Estimates, from a fitted model

# ML-estimated in-plane lattice constant [Å]; ML-estimated Debye temperature θ_D [K]; ML-estimated highest phonon frequency ω_max [cm⁻¹]
CaFI [#129] = 4.021 207 345
η-Ti₄Ni₂N = 11.69 456 568
Tl₂ZnF₄ (thallium zinc fluoride) [#123] = 4.634 201 413
Cs6ZrBeF12 [I41/amd] = 9.36 195 671
Mg₃GaH₃S₃F₃ [#176] = 7.83 377 2033
Nd₃CuGeSe₇ [#173] = 10.20 235 270
B₄Co₄Y [#142] = 6.51 628 726
AgY₃F₁₀ (silver yttrium fluoride) [#225] = 7.78 375 541
Zn2AlAgTe4 [I-42m] = 6.112 205 312
intermetallic Sc₀.₉₂Ta₀.₀₈Os₂ [#227] = 6.46 309 324
NdMgIn [P-62m] = 7.81 274 216
CaLiCrO₃ (calcium lithium chromium oxide) [#174] = 5.481 614 664
TmY2ClO4 [P4/mmm] = 4.636 370 637
CeCu5.61Al6.39 [I4/mmm] = 8.15 421 387
Cr₅GeB₂ [#140] = 5.733 613 627
GdNiSn3 [I4mm] = 4.784 235 221